Machine-learning estimates, not calculations

We ran ML-hybrid DFT (HSE06) on a defect pair of a substitutional Ag atom and a substitutional Bi atom in Si (remark: shallow levels aren't counted) and found that its acceptor ionization energy (0/-) is 0.74 eV.
When a defect pair of an interstitial Co atom and an interstitial Li atom in 4H-SiC (P6_3mc) is calculated with ML-hybrid DFT (HSE06) (remark: shallow levels aren't counted), the charge-state transition level (3+/2+) referenced to the VBM is 0.07 eV.
When a defect pair of O-site C and Si-site Lu in alpha-quartz SiO2 is calculated with ML-predicted hybrid DFT (HSE06) (remark: shallow levels aren't counted), the charge-state transition level (2-/3-) referenced to the VBM is 6.1 eV.
We ran ML-estimated hybrid DFT (HSE06) on a defect pair of Zr-site Y and an interstitial K atom in ordered Hf0.5Zr0.5O2 (Pc) (ordered alloy phase) (remark: shallow levels aren't counted) and found that its charge-state transition level (+/0) referenced to the VBM is 0.48 eV.
When a defect pair of an O-site vacancy and an interstitial Cu atom in monoclinic HfO2 (P2_1/c) is calculated with surrogate hybrid DFT (HSE06) (remark: shallow levels aren't counted), the acceptor ionization energy (0/-) is 4.93 eV.
When a defect pair of Al-site Si and Al-site W in sapphire (Al2O3) is calculated with ML-estimated hybrid DFT (HSE06) (remark: shallow levels aren't counted), the charge-state transition level (-/2-) referenced to the VBM is 6.99 eV.
We ran estimated hybrid DFT (HSE06) on a defect pair of Ga-site Ge and an interstitial Be atom in GaN (remark: shallow levels aren't counted) and found that its charge-state transition level (3+/+) referenced to the VBM is 2.68 eV.
We ran estimated hybrid DFT (HSE06) on interstitial Cu next to interstitial H in monoclinic ZrO2 (P21/c) (remark: shallow levels aren't counted) and found that its charge-state transition level (3+/2+) referenced to the VBM is 2.08 eV.